Estimates for ideal, clean interfaces

Formula; Method; Remark; Work of separation [J/m^2]
cubic BaMoO₃(100) deposited on orthorhombic antimony trisulfide (100); surrogate r2SCAN+rVV10; this method failed a lab check: work of separation; 0.85
orthorhombic copper monotelluride (001) deposited on hexagonal Ti₂GaN(0001); surrogate r2SCAN+rVV10; -; 2.24
cubic cadmium sulfide (110) deposited on cubic rubidium oxide (111); surrogate r2SCAN+rVV10; -; 0.39
cubic PrHg(110) deposited on cubic niobium nitride (100); surrogate r2SCAN+rVV10; -; 1.82
orthorhombic dinickel germanide (101) deposited on cubic LaMg(110); surrogate r2SCAN+rVV10; -; 2.97
monoclinic bismuth dioxide (100) deposited on 4H silicon carbide (112̄0); surrogate r2SCAN+rVV10; -; 2.14
cubic platinum(110) deposited on orthorhombic Ir₂Si(001); surrogate r2SCAN+rVV10; -; 3.84
P63/mmc AuSn(0001) on P63/mmc Hf3Al3C5(0001); surrogate r2SCAN+rVV10; -; 2.45
cubic Mo₃Ga(100) deposited on tetragonal Mn₂Au(001); surrogate r2SCAN+rVV10; -; 3.85
cubic ScPt₃(100) deposited on cubic Mo₃Ge(100); surrogate r2SCAN+rVV10; -; 4.09
orthorhombic Ru₂Si(100) deposited on orthorhombic molybdenum trioxide (100); surrogate r2SCAN+rVV10; this method failed a lab check: work of separation; 1.84
cubic silver(111) deposited on cubic niobium-germanium(110); surrogate r2SCAN+rVV10; -; 2.67
tetragonal Cu₂ZnSiTe₄(110) deposited on tetragonal copper gallium telluride (110); surrogate r2SCAN+rVV10; -; 0.66
cubic triiron silicide (111) deposited on monoclinic manganese phosphorus trisulfide (001); surrogate r2SCAN+rVV10; this method failed a lab check: work of separation; 1.65
K(110) on ZrO2(101) (tetragonal zirconia structure); surrogate r2SCAN+rVV10; this method failed a lab check: a work of adhesion's change between two substrates; 0.59
tetragonal copper dialuminide (110) deposited on orthorhombic YGe(010); surrogate r2SCAN+rVV10; -; 2.24
hexagonal magnesium(0001) deposited on cubic gallium arsenide (111)A; surrogate r2SCAN+rVV10; this method failed a lab check: work of separation; 1.09
tetragonal strontium tungstate (001) deposited on cubic zinc selenide (110); surrogate r2SCAN+rVV10; -; 0.44
hexagonal CoSn(0001) deposited on monoclinic niobium diarsenide (201̄); surrogate r2SCAN+rVV10; -; 2.76
cubic tantalum(110) deposited on rhombohedral AgScO₂(112̄0); surrogate r2SCAN+rVV10; this method failed a lab check: work of separation; 2.92
cubic thorium monoselenide (100) deposited on tetragonal calcium hydride bromide (001); surrogate r2SCAN+rVV10; this method failed a lab check: work of separation; 0.3
orthorhombic iron monoboride (001) deposited on orthorhombic gadolinium orthogallate (001); surrogate r2SCAN+rVV10; this method failed a lab check: work of separation; 2.29
cubic magnesium germanide (110) deposited on cubic rubidium chloride (110); surrogate r2SCAN+rVV10; -; 0.57
molybdenum(110)/vanadium carbide (110) (rock salt structure) interface; surrogate r2SCAN+rVV10; this method has passed no lab check, and failed one on pairs that react; 5.42